Estimates, from a fitted model

At room temperature the ML-estimated C33 of FeB2C6 is approximately 214 GPa.